Properties predicted by machine learning for real and hypothetical materials (not simulated directly).

When Bi(0001) in contact with Sr-terminated SrHfO$_3$(101) is calculated with ML-r²SCAN+rVV10 with HSE06 band edges, the electron barrier is 3.53 eV.
We ran ML-r²SCAN+rVV10 with HSE06 band edges on Cr(110) in contact with corundum-type Ga$_2$O$_3$(11$\bar{2}$0) and found that its electron barrier is 0.27 eV.
When CoAl(110) on Y2SiO5(−111) (X2 oxyorthosilicate structure) is calculated with ML-r²SCAN+rVV10 with HSE06 band edges, the electron barrier is 2.82 eV.
We ran ML-r²SCAN+rVV10 with HSE06 band edges on Os(0001) in contact with ZnO(11$\bar{2}$0) and found that its electron barrier is 0.21 eV.
We ran ML-r²SCAN+rVV10 with HSE06 band edges on Li(110) in contact with corundum-type Al$_2$O$_3$(0001) and found that its electron barrier is 2.67 eV.
When CuAu(101) in contact with SrO-terminated SrTiO$_3$(001) is calculated with ML-r²SCAN+rVV10 with HSE06 band edges, the electron barrier is 1.51 eV.
We ran ML-r²SCAN+rVV10 with HSE06 band edges on Co(0001) in contact with LiF(001) and found that its electron barrier is 6.43 eV.
We ran ML-r²SCAN+rVV10 with HSE06 band edges on Ru(0001) on Li2O(111) (antifluorite structure) and found that its electron barrier is 5.19 eV.
We ran ML-r²SCAN+rVV10 with HSE06 band edges on TiAl(101) in contact with Si$_2$N$_2$O(010) and found that its electron barrier is 3.63 eV.
We ran ML-r²SCAN+rVV10 with HSE06 band edges on Au(111) in contact with quartz-type GeO$_2$(0001) and found that its electron barrier is 0.77 eV.
We ran ML-r²SCAN+rVV10 with HSE06 band edges on CoAl(110) in contact with SnO(001) and found that its electron barrier is -0.23 eV.
When Tl(0001) in contact with Y$_2$O$_3$(110) is calculated with ML-r²SCAN+rVV10 with HSE06 band edges, the electron barrier is 2.30 eV.
When Os(0001) in contact with Sr-terminated SrSnO$_3$(010) is calculated with ML-r²SCAN+rVV10 with HSE06 band edges, the electron barrier is 0.52 eV.
We ran ML-r²SCAN+rVV10 with HSE06 band edges on CoAl(110) in contact with BaO-terminated BaZrO$_3$(001) and found that its electron barrier is 1.88 eV.
When Au(001) in contact with KBr(001) is calculated with ML-r²SCAN+rVV10 with HSE06 band edges, the electron barrier is 2.95 eV.
We ran ML-r²SCAN+rVV10 with HSE06 band edges on RuAl(110) on Ga2O3(100) (β-gallia structure) and found that its electron barrier is 0.32 eV.
When CuZn(110) on BaO(110) (rock salt structure) is calculated with ML-r²SCAN+rVV10 with HSE06 band edges, the electron barrier is 0.77 eV.
When W(110) on C(111) (diamond structure) is calculated with ML-r²SCAN+rVV10 with HSE06 band edges, the electron barrier is 4.05 eV.
We ran ML-r²SCAN+rVV10 with HSE06 band edges on Fe(110) in contact with TiO2-terminated BaTiO$_3$(001) and found that its electron barrier is 0.04 eV.
When Pb(001) in contact with brookite-type TiO$_2$(110) is calculated with ML-r²SCAN+rVV10 with HSE06 band edges, the electron barrier is 0.44 eV.
We ran ML-r²SCAN+rVV10 with HSE06 band edges on AgMg(110) in contact with SrO-terminated SrTiO$_3$(001) and found that its electron barrier is 0.40 eV.
When Ag(001) in contact with Li$_2$CO$_3$(001) is calculated with ML-r²SCAN+rVV10 with HSE06 band edges, the electron barrier is 3.55 eV.
When Pt(111) in contact with KCl(001) is calculated with ML-r²SCAN+rVV10 with HSE06 band edges, the electron barrier is 3.73 eV.
When Al3Sc(111) on C(111) (diamond structure) is calculated with ML-r²SCAN+rVV10 with HSE06 band edges, the electron barrier is 3.88 eV.
When Sb(0001) in contact with MgCO$_3$(10$\bar{1}$4) is calculated with ML-r²SCAN+rVV10 with HSE06 band edges, the electron barrier is 2.97 eV.
When Ti(0001) in contact with rutile-type SiO$_2$(100) is calculated with ML-r²SCAN+rVV10 with HSE06 band edges, the electron barrier is 2.87 eV.
We ran ML-r²SCAN+rVV10 with HSE06 band edges on TiAl(101) on Nb2O5(111) (B-type pentoxide structure) and found that its electron barrier is 0.26 eV.
When Rh(111) in contact with ScN(001) is calculated with ML-r²SCAN+rVV10 with HSE06 band edges, the electron barrier is 0.10 eV.
We ran ML-r²SCAN+rVV10 with HSE06 band edges on CuPd(110) in contact with CaO(110) and found that its electron barrier is 2.59 eV.
When Nb(110) in contact with YPO$_4$(100) is calculated with ML-r²SCAN+rVV10 with HSE06 band edges, the electron barrier is 3.07 eV.
When Co(0001) in contact with LaInO$_3$(100) is calculated with ML-r²SCAN+rVV10 with HSE06 band edges, the electron barrier is 1.37 eV.
When Sb(0001) in contact with YF$_3$(010) is calculated with ML-r²SCAN+rVV10 with HSE06 band edges, the electron barrier is 3.97 eV.